# Learned estimates of DFT results for real and hypothetical materials (not first-principles results)

Task: estimate the ML-HSE06 + SOC result for a MgS/GaP heterostructure on a (001) GaAs substrate (remark: this method failed a lab check).
Answer: valence band step from GaP to MgS -2.15 eV

Task: estimate the ML-HSE06 + SOC result for an Al0.9375Ga0.0625As0.9375Sb0.0625/Ga0.4375In0.5625P heterostructure on a (001) GaAs substrate (remark: this method failed a lab check).
Answer: valence band step from In0.5625Ga0.4375P to Al0.9375Ga0.0625As0.9375Sb0.0625 0.10 eV

Q: What does ML-HSE06 + SOC give for a Hg0.625Cd0.375S0.3125Se0.6875/Ga0.3125In0.6875As heterostructure on a (001) CdS0.75Te0.25 substrate (remark: this method failed a lab check)?
A: The valence band step from In0.6875Ga0.3125As to Hg0.625Cd0.375S0.3125Se0.6875 is -0.41 eV.

Q: What does ML-HSE06 + SOC give for an Al0.5In0.5As/In0.625Al0.125Ga0.25As heterostructure on a (001) GaSb substrate (remark: this method failed a lab check)?
A: The valence band step from In0.625Al0.125Ga0.25As to In0.5Al0.5As is -0.16 eV.

Task: estimate the ML-HSE06 + SOC result for an Al0.5625In0.4375As/In0.5Al0.1875Ga0.3125P heterostructure on a (001) AlAs substrate (remark: this method failed a lab check).
Answer: valence band step from In0.5Al0.1875Ga0.3125P to In0.4375Al0.5625As 0.42 eV

Q: What does ML-HSE06 + SOC give for an AlP0.3125As0.6875/Hg0.1875Zn0.8125S0.375Se0.625 heterostructure on a (110) Si0.75Ge0.25 substrate (remark: this method failed a lab check)?
A: The valence band step from Hg0.1875Zn0.8125S0.375Se0.625 to AlAs0.6875P0.3125 is 0.32 eV.

Task: estimate the ML-HSE06 + SOC result for In0.25Al0.75N/ZnO on ZnO(0001) (remark: this method failed a lab check).
Answer: valence band step from ZnO to In0.25Al0.75N -0.26 eV

Q: What does ML-HSE06 + SOC give for a Ga0.125Al0.875P/Ga0.5Al0.5As heterostructure on a (001) GaAs substrate (remark: this method failed a lab check)?
A: The valence band step from Al0.5Ga0.5As to Al0.875Ga0.125P is -0.56 eV.

Task: estimate the ML-HSE06 + SOC result for a Zn0.625Hg0.375S/Sn0.125Si0.875 heterostructure on a (001) Si substrate (remark: this method failed a lab check).
Answer: valence band step from Si0.875Sn0.125 to Hg0.375Zn0.625S -1.20 eV

Q: What does ML-HSE06 + SOC give for In0.0625Al0.9375As/Hg0.4375Mg0.5625Se on Hg0.5625Mg0.4375S(001) (remark: this method failed a lab check)?
A: The valence band step from Hg0.4375Mg0.5625Se to In0.0625Al0.9375As is 0.50 eV.

Q: What does ML-HSE06 + SOC give for a Hg0.25Zn0.6875Cd0.0625S0.5Se0.5/In0.5Al0.5As0.25P0.75 heterostructure on a (110) InP substrate (remark: this method failed a lab check)?
A: The valence band step from In0.5Al0.5As0.25P0.75 to Hg0.25Zn0.6875Cd0.0625S0.5Se0.5 is -0.33 eV.

Q: What does ML-HSE06 + SOC give for a Ga0.6875In0.3125As/Al0.5625Ga0.4375As0.5Sb0.5 heterostructure on a (001) InP substrate (remark: this method failed a lab check)?
A: The valence band step from Al0.5625Ga0.4375As0.5Sb0.5 to In0.3125Ga0.6875As is -0.06 eV.